Machine-learning estimates, not calculations

Within estimated HSE06, a complex of substitutional In on the Hf sublattice and a missing Hf atom in monoclinic HfO2 is found to have a binding energy (positive if they attract) (In_Hf(-1) + v_Hf(+1) → In_Hf–v_Hf(0)) of 0.62 eV. One Be atom in place of a host Si atom with the Au-on-Si substitution as its nearest neighbour in 4H-SiC in P63mc was studied in ML-predicted HSE06, where its pair binding energy at total charge 0 equals 0.78 eV. Na at an interstitial site and an interstitial Cr atom on neighbouring sites in low quartz (SiO2) was studied in ML-predicted HSE06 (remark: shallow levels aren't counted), where its transition level above valence band (+3/+2) equals 1.67 eV. Within ML-HSE06, an interstitial F atom and a single N atom replacing Ge on neighbouring sites in germanium is found to have a neutral complex dissociation energy of 1.43 eV. P in place of one O atom next to a Sc_Zr substitution in monoclinic ZrO2 was studied in ML-HSE06, where its binding energy (positive if they attract) (P_O(+5) + Sc_Zr(-1) → P_O–Sc_Zr(+4)) equals 1.66 eV. The 0 state of Mn_i in AlN in P63mc (wurtzite) was studied in estimated r2SCAN, where its migration barrier equals 1.09 eV. Vanadium at an interstitial site paired with a fluorine dopant on an oxygen site in rutile GeO2 in P42/mnm was studied in estimated HSE06 (remark: shallow levels aren't counted), where its ε(+2/+1) − E_v equals 3.03 eV. Within ML-predicted HSE06, a complex of gallium in place of one boron atom and yttrium in place of one boron atom in cubic BAs in F-43m is found to have a neutral-state association energy of -0.1 eV. Within ML-predicted r2SCAN, migration of interstitial I in GaSb in F-43m (zinc-blende, charge -1) is found to have a diffusion barrier of 1.15 eV. Within ML-estimated r2SCAN, tungsten migration by the vacancy mechanism in NiSi in Pnma (orthorhombic, on Ni's site, paired with a vacancy of Ni) is found to have an energy barrier for diffusion (excluding formation) of 2.68 eV. Within ML-HSE06, the As-on-Se substitution and the Sr-on-W substitution on neighbouring sites in bulk 2H-WSe2 is found to have a pair binding energy at total charge +1 of 0.8 eV. Within ML-estimated HSE06, a complex of germanium in place of one yttrium atom and phosphorus substituting for yttrium in cubic Y2O3 in Ia-3 (remark: shallow levels aren't counted) is found to have a transition level above valence band (+1/-1) of 3.87 eV. Within ML-HSE06, the N_O-Ta_In complex in bixbyite In2O3 is found to have a fixed-charge binding energy (q = +1) of 1.23 eV. A complex of one C atom in place of a host Al atom and substitutional S on the O site at nearest-neighbour separation in α-Al2O3 was studied in estimated HSE06, where its equilibrium binding energy at the valence band's top equals 0.91 eV. Within ML-estimated HSE06, diffusing Ni interstitials carrying total charge 0 in zinc-blende InP is found to have a diffusion barrier of 0.67 eV. A complex of one Zn atom in place of a host Ga atom and Ti at a site normally held by Ga at nearest-neighbour separation in wurtzite GaN was studied in ML-estimated HSE06, where its binding energy with the Fermi level at the conduction band's bottom equals 0.28 eV.